A fitted model's guesses for real and hypothetical materials (not simulated directly).

When Se0.47Ge0.31Si0.15Te0.07 glass is calculated with ML-r2SCAN+rVV10 (remark: a learned potential made the glass), the formation energy E_f is -0.18 eV per atom.

We ran ML-r2SCAN meta-GGA on CaCu2Ge in Pn-3, No. 201 and found that its electrical resistivity at 300 K is 40.2 μΩ·cm.

When a CuGeC(2 0 -1) slab in C2, No. 5 is calculated with ML-r2SCAN meta-GGA, the vacuum work function is 4.67 eV.

When monolayer phosphorene on CoSi2(111) is calculated with ML-r2SCAN+rVV10, the work of separation without relaxation is 1.28 J/m2.

When monolayer MoSe2 in contact with NiTe2 is calculated with ML-r2SCAN+rVV10, the work of separation without relaxation is 0.30 J/m2.

We ran ML-r2SCANh on orthorhombic PrScO3 (remark: without LO-TO splitting) and found that its highest-frequency Γ mode without LO–TO splitting is 680 cm-1.

When the interface of In0.25Ga0.75As0.1875Sb0.8125 with MgS, pseudomorphic on GaSb(001) is calculated with ML-HSE06 + spin-orbit coupling (remark: this method failed a lab check), the hole barrier from In0.25Ga0.75As0.1875Sb0.8125 into MgS is 2.42 eV.

When the tetragonal VNi3(112)/hexagonal AlN(0001)A interface is calculated with ML-r2SCAN+rVV10 with HSE06 band edges (remark: this method failed a lab check), the electron barrier height is 3.02 eV.

When Pb0.48Bi0.33Ta0.1W0.09O1.5 glass is calculated with ML-r2SCAN+rVV10 (remark: a learned potential made the glass), the elastic modulus (E) is 33.9 GPa.

We ran ML-r2SCAN+rVV10 with HSE06 band edges on the fcc Cu(111)/orthorhombic PdP2O6(210) interface (remark: this method failed a lab check) and found that its electron barrier height is 2.52 eV.

When a Cd(0001) coating on AlF3(11−20) is calculated with ML-r2SCAN+rVV10 (remark: this method failed a lab check), the work of separation (WoS) is 0.22 J/m2.

When MnAlAs2 in P3m1, No. 156 is calculated with ML-r2SCAN meta-GGA, the Drude plasma energy ħΩ_p is 3.06 eV.